Surrogate-model predictions

With surrogate HSE06, we obtain for an extra, interstitial O atom beside a Ga vacancy in β-Ga2O3 (C2/m) a binding energy (positive if they attract) (v_Ga(-2) + O_i(0) → v_Ga–O_i(-2)) of 1.55 eV. With surrogate HSE06, we obtain for a complex of a Cu atom occupying a Ge site and a N_Ge substitution in germanium an energy lowering upon pairing, Cu_Ge(-1) + N_Ge(-1) → Cu_Ge–N_Ge(-2) of 1.3 eV. With estimated HSE06, we obtain for Sn at a site normally held by B immediately neighbouring a single Li atom replacing B in cubic BAs a reaction energy gain for Li_B(-2) + Sn_B(+1) → Li_B–Sn_B(-1) of 0.83 eV. Calculations on N on C's site next to Te on Si's site in 3C-SiC with estimated HSE06 yield a binding energy of the neutral pair of 0.22 eV. Calculations on a complex of a single Cr interstitial and a single W atom replacing Al at nearest-neighbour separation in w-AlN with estimated HSE06 yield a neutral-state association energy of 1.53 eV. With estimated HSE06, we obtain for Cl on O's site next to interstitial Cu in monoclinic ZrO2 a pair binding energy for a Fermi level at the host's own trapped hole's level of -0.89 eV. Calculations on O on S's site next to interstitial Fe in bulk 2H-MoS2 with surrogate HSE06 yield a binding energy (positive if they attract) (O_S(0) + Fe_i(+1) → O_S–Fe_i(+1)) of 0.13 eV. Calculations on a Be atom at an interstitial site beside Ca substituting for Hf in monoclinic HfO2 with ML-predicted HSE06 yield a binding energy of the neutral pair of 7.71 eV. Calculations on the Mn interstitial with substitutional Ga on the Sc site as its nearest neighbour in cubic Sc2O3 (Ia-3) with ML-estimated HSE06 yield a binding energy of the pair in charge state +2 of 0.57 eV. With ML-predicted HSE06, we obtain for Se substituting for N beside a Nb_Si substitution in β-Si3N4 a charge-conserving binding energy for Nb_Si(+1) + Se_N(+1) → Nb_Si–Se_N(+2) of -0.51 eV. With ML-estimated HSE06, we obtain for Ca on Ga's site next to P on O's site in InGaZnO4 (P2/m) (an ordered alloy) a neutral complex dissociation energy of 1.87 eV. With ML-predicted HSE06, we obtain for a complex of a magnesium atom occupying a gallium site and titanium on the gallium site in zinc-blende GaAs a binding energy (positive if they attract) (Mg_Ga(-1) + Ti_Ga(0) → Mg_Ga–Ti_Ga(-1)) of 0.04 eV.